Machine-learning estimates, not calculations

## bulk 2H-WSe2, nearest-neighbour pair of substitutional Al on the W site and I at a site normally held by Se
ML-estimated HSE06 results
remark: shallow levels aren't counted
-1/-2 thermodynamic level (from VBM): 0.62 eV

## zinc-blende GaP (F-43m), nearest-neighbor pair of a N interstitial and a Se atom occupying a P site
surrogate HSE06 results
remark: shallow levels aren't counted
ε(+1/0) above the valence band maximum: 0.41 eV

## Cu2O (Pn-3m), Si_Cu-Te_O pair
ML-predicted HSE06 results
remark: shallow levels aren't counted
transition level above valence band (0/-1): 1.84 eV

## hafnon (HfSiO4), carbon replacing a hafnium atom next to substitutional nitrogen on the oxygen sublattice
ML-HSE06 results
remark: shallow levels aren't counted
location of ε(+1/0) above the valence band edge: 2.27 eV

## wurtzite GaN (P63mc), nearest-neighbor pair of interstitial H and interstitial C
estimated HSE06 results
remark: shallow levels aren't counted
thermodynamic +3/+1 level above the valence band: 0.49 eV

## baddeleyite (ZrO2), nearest-neighbour pair of substitutional Ni on the Zr site and substitutional La on the Zr site
ML-predicted HSE06 results
remark: shallow levels aren't counted
ε(0/-1) above the valence band maximum: 1.23 eV

## monoclinic HfO2 (P21/c), Si atom occupying an O site next to W at a Hf site
ML-HSE06 results
remark: shallow levels aren't counted
ε(+6/+4) above the valence band maximum: 2.07 eV

## 4H-SiC, nearest-neighbor pair of a Li interstitial and Ti in place of one Si atom
ML-estimated HSE06 results
remark: shallow levels aren't counted
transition level above valence band (+1/0): 2.36 eV

## cubic Y2O3 (Ia-3), nearest-neighbor pair of a V_Y vacancy and a Zn_Y substitution
ML-HSE06 results
remark: shallow levels aren't counted
location of ε(-2/-3) above the valence band edge: 2.22 eV

## corundum (Al2O3), Cl interstitial with La occupying one Al site as its nearest neighbour
estimated HSE06 results
remark: shallow levels aren't counted
+2/+1 thermodynamic level (from VBM): 0.59 eV

## In0.5Ga0.5As, with In and Ga in alternate (001) planes (the real alloy is mostly random), K-on-In substitution next to a vacant In site
surrogate HSE06 results
remark: shallow levels aren't counted
location of ε(0/-1) above the valence band edge: 0.2 eV

## HfZrO4 (Pc), complex of Al substituting for Hf and Na on the Zr site, an ordered alloy
ML-predicted HSE06 results
remark: shallow levels aren't counted
(-2/-4) level measured from the valence band maximum: 2.05 eV

## A-La2O3, C on O's site next to Cd on La's site
ML-estimated HSE06 results
remark: shallow levels aren't counted
ε(+5/+3) above the valence band maximum: 2.46 eV

## orthorhombic Si2N2O, B on Si's site next to interstitial Na
ML-predicted HSE06 results
remark: shallow levels aren't counted
ε(0/-2) − E_V: 6.03 eV

## alpha-quartz SiO2 (P3221), complex of Mg occupying one Si site and one Nb atom in place of a host Si atom at nearest-neighbour separation
surrogate HSE06 results
remark: shallow levels aren't counted
ε(0/-1) above the valence band maximum: 2.35 eV

## β-Ga2O3, Cd on Ga's site next to Ta on Ga's site
ML-predicted HSE06 results
remark: shallow levels aren't counted
transition level above valence band (+1/0): 3.77 eV

## wurtzite AlN (P63mc), Si on Al's site next to Sn on Al's site
surrogate HSE06 results
remark: shallow levels aren't counted
+2/0 ionization level above the VBM: 3.87 eV

## C (Fd-3m), F_i defect paired with Sr at a site normally held by C at nearest-neighbour distance
ML-estimated HSE06 results
remark: shallow levels aren't counted
energy of the -1/-2 transition above the valence band top: 4.06 eV

## bixbyite In2O3, first-neighbour pair formed by a single W atom replacing In and W substituting for In
ML-estimated HSE06 results
remark: shallow levels aren't counted
transition level above valence band (+6/+5): 1.84 eV

## silicon, complex of Ag in place of one Si atom and substitutional Se on the Si sublattice
ML-predicted HSE06 results
remark: shallow levels aren't counted
+2/+1 level relative to the VBM: 0.02 eV

## zircon, ZrSiO4, arsenic replacing an oxygen atom paired with copper replacing a zirconium atom
ML-HSE06 results
remark: shallow levels aren't counted
thermodynamic charge transition level (-3/-4) from the valence band: 4.66 eV

## alpha-quartz GeO2 (P3121), nearest-neighbour pair of Cd on the Ge sublattice and K occupying one Ge site
ML-HSE06 results
remark: shallow levels aren't counted
E(0/-1) − E_VBM: 1.84 eV

## SiGe, ordered as zinc blende (the real alloy is random), K_Ge substitutional defect with interstitial F as its nearest neighbour
ML-HSE06 results
remark: shallow levels aren't counted
ε(+1/0) referenced to the valence band edge: 0.21 eV

## zinc-blende GaAs, nearest-neighbor pair of a N atom occupying an As site and substitutional Hf on the Ga sublattice
ML-estimated HSE06 results
remark: shallow levels aren't counted
ε(0/-1) − E_V: 1.22 eV

## rutile TiO2 (P42/mnm), one C atom in an interstitial position in the first coordination shell of Lu substituting for Ti
surrogate HSE06 results
remark: shallow levels aren't counted
transition level above valence band (+3/+1): 2.24 eV

## wurtzite BeO (P63mc), C interstitial paired with interstitial H
ML-HSE06 results
remark: shallow levels aren't counted
position of the +3/+1 level above the VBM: 2.33 eV

## zinc-blende InP (F-43m), one Y atom in place of a host In atom next to the Nb-on-In substitution
estimated HSE06 results
remark: shallow levels aren't counted
transition level above valence band (+2/+1): 0.75 eV

## β-Si3N4, substitutional Re on the Si site adjacent to O substituting for N
ML-predicted HSE06 results
remark: shallow levels aren't counted
thermodynamic -3/-4 level above the valence band: 5.56 eV

## bulk 2H-MoS2, vacant molybdenum site paired with interstitial sodium
ML-estimated HSE06 results
remark: shallow levels aren't counted
thermodynamic charge transition level (0/-1) from the valence band: 0.33 eV

## rhombohedral perovskite LaAlO3, substitutional Cu on the Al site and Cl at a site normally held by O side by side
ML-estimated HSE06 results
remark: shallow levels aren't counted
transition level above valence band (0/-1): 2.67 eV

## fluorite CeO2, N_O substitution paired with interstitial Ni
ML-predicted HSE06 results
remark: shallow levels aren't counted
+1/0 level relative to the VBM: 2.44 eV